Estimates from a network trained on simulations (not simulated directly).

Calculations on the V_P defect in Cs₂Nd₂Ag₃PS₈ (P321, No. 150) with ML-HSE06 (remark: further charges may be stable; 4f levels left out) yield a transition level above valence band (0/-1) of 1.22 eV.

Calculations on Er₂CuO₄ (I4/mmm, No. 139) with ML-r2SCAN and HSE06 yield an electronic permittivity of 4.51.

With ML-r2SCAN with HSE06's shift, we obtain for amorphous Sn76C21Hf3 oxide (remark: a learned potential made the glass; this method failed a lab check) a predicted Tauc gap of 2.69 eV.

Calculations on the Y_Sr defect in strontium fluorochloride (SrClF) (P4/nmm, No. 129) with ML-HSE06 (remark: further charges may be stable) yield a transition level above valence band (+1/0) of 6.97 eV.

Calculations on CaYCuAg (F4̄3m, No. 216) with ML-r2SCAN yield an energy of formation of -0.17 eV/atom.

With ML-r2SCAN+rVV10 with HSE06 band edges, we obtain for a Fm3̄m Ag(100)/R3̄m B₆As(101̄1) Schottky contact (remark: this method failed a lab check) an electron barrier of 1.76 eV.

Calculations on amorphous As₂₉Se₇₁ with an ML model of a learned potential yield a density of 4.21 g/cm³.

Calculations on CSb4O8 (F-43m) with ML-r2SCAN+rVV10 yield a predicted band gap of 2.47 eV.